Surrogate-model predictions

Q: What does surrogate hybrid DFT (HSE06) give for Mn incorporated on the Hf sublattice neighboring Y incorporated on the Hf sublattice in monoclinic HfO2 (P2_1/c) (remark: shallow levels aren't counted)?
A: The (0/-1) CTL above the VBM is 1.33 eV.

Q: What does estimated hybrid DFT (HSE06) give for Sc incorporated on the Si sublattice neighboring the N interstitial in 4H-SiC (remark: shallow levels aren't counted)?
A: The (+1/0) CTL above the VBM is 0.62 eV.

Q: What does ML-hybrid DFT (HSE06) give for Cu incorporated on the Ga sublattice neighboring Mg incorporated on the Ga sublattice in GaAs (remark: shallow levels aren't counted)?
A: The (-2/-3) CTL above the VBM is 0.86 eV.

Q: What does estimated hybrid DFT (HSE06) give for I incorporated on the O sublattice neighboring In incorporated on the Zr sublattice in monoclinic ZrO2 (P2_1/c) (remark: shallow levels aren't counted)?
A: The (+4/+2) CTL above the VBM is 0.45 eV.

Q: What does estimated hybrid DFT (HSE06) give for interstitial Be next to interstitial H in wurtzite GaN (P63mc) (remark: shallow levels aren't counted)?
A: The (+3/+1) CTL above the VBM is 1.44 eV.

Task: estimate the estimated hybrid DFT (HSE06) result for Sb on Zn's site next to Te on O's site in InGaZnO4 (P2/m) (an ordered alloy) (remark: shallow levels aren't counted).
Answer: (+5/+3) CTL above the VBM 0.32 eV

Task: estimate the surrogate hybrid DFT (HSE06) result for Mo incorporated on the Ga sublattice neighboring the Mn interstitial in beta-Ga2O3 (C2/m) (remark: shallow levels aren't counted).
Answer: (+1/0) CTL above the VBM 3.46 eV

Q: What does ML-hybrid DFT (HSE06) give for Cl incorporated on the Se sublattice neighboring Cu incorporated on the W sublattice in 2H-WSe2 (P6_3/mmc) (remark: shallow levels aren't counted)?
A: The (-1/-2) CTL above the VBM is 1 eV.

Q: What does ML-estimated hybrid DFT (HSE06) give for Mg incorporated on the Al sublattice neighboring Sr incorporated on the Al sublattice in theta-Al2O3 (remark: shallow levels aren't counted)?
A: The (0/-1) CTL above the VBM is 1.24 eV.

Task: estimate the estimated hybrid DFT (HSE06) result for Li incorporated on the Ti sublattice neighboring Nb incorporated on the Ti sublattice in rutile (TiO2) (remark: shallow levels aren't counted).
Answer: (0/-2) CTL above the VBM 0.79 eV

Task: estimate the ML-estimated hybrid DFT (HSE06) result for the Co interstitial neighboring the Co interstitial in Si (remark: shallow levels aren't counted).
Answer: (+1/0) CTL above the VBM 0.77 eV

Q: What does surrogate hybrid DFT (HSE06) give for P incorporated on the O sublattice neighboring the F interstitial in alpha-quartz SiO2 (P3_221) (remark: shallow levels aren't counted)?
A: The (0/-1) CTL above the VBM is 5.2 eV.

Task: estimate the ML-hybrid DFT (HSE06) result for C incorporated on the N sublattice neighboring the Cu interstitial in BN (F-43m) (remark: shallow levels aren't counted).
Answer: (0/-2) CTL above the VBM 5.67 eV

Task: estimate the ML-hybrid DFT (HSE06) result for B on Sc's site next to Ca on Sc's site in cubic Sc2O3 (Ia-3) (remark: shallow levels aren't counted).
Answer: (-1/-3) CTL above the VBM 5.62 eV

Task: estimate the surrogate hybrid DFT (HSE06) result for C on Hf's site next to Sr on Hf's site in HfZrO4 (Pc) (an ordered alloy) (remark: shallow levels aren't counted).
Answer: (-2/-4) CTL above the VBM 4.73 eV

Q: What does ML-predicted hybrid DFT (HSE06) give for P on Al's site next to P on N's site in wurtzite AlN (P63mc) (remark: shallow levels aren't counted)?
A: The (+2/0) CTL above the VBM is 3.72 eV.